Estimates, from a fitted model

For each compound: ML-estimated energy gap [electronvolts]; ML-estimated shear modulus [GPa]; ML-estimated coefficient of thermal expansion [10⁻⁶ K⁻¹]; ML-estimated formation energy [eV per atom]
K₂Pb₀.₀₅In₂.₉₅AgSe₆ = 1.75 12 19.0 -0.82
Y₆Ta₄O₁₉ = 4.78 80 9.0 -3.65
SiSe1.8S0.2 = 2.04 7.6 16.2 -0.62
KYGe0.8Sn0.2S4 = 2.94 15 17.0 -1.45
CuSnS₂ = 1.22 25 11.3 -0.46
LiTiCr3Te4 = 0.46 16 16.5 -0.55
LaVS₄ = 1.59 21 11.3 -1.50
GaP₀.₅₆Sb₀.₄₄ = 1.47 44 6.1 -0.37
CsGdO₂ = 4.41 39 14.3 -2.91
In₁.₉Sc₀.₁Ag₂Bi₂O₃Cl₈ = 2.59 13 19.4 -1.19
KSc(SiO3)2 = 6.57 57 8.4 -3.27
Cs₃Y₄As₆Cl₃O₂₇ = 5.34 23 17.5 -2.09
Cu0.05Ag0.95Zn2AlSe4 = 2.34 24 7.3 -0.78
NdAuBr₆ = 1.79 7.4 27.0 -1.18
Sr₂As₂Se₅ = 1.53 18 17.5 -1.08
CsHo(MoO₄)₂ = 3.79 20 13.6 -2.54